ML-r2SCAN+rVV10 gives ordered Cd0.25Zn0.75Se in P-43m a shear modulus of 24.3 GPa. ML-r²SCAN predicts that Ta2Pb2O7 in Cmc2_1 has a shear modulus of 58 GPa. ML-r²SCAN gives Zr in Ru at 550 K a free energy change per solute atom on segregation from the bulk to grain boundaries of -0.65 eV. ML-r²SCAN gives Ni2CoTi3 in P4/mmm a Drude plasma frequency of 4.10 eV.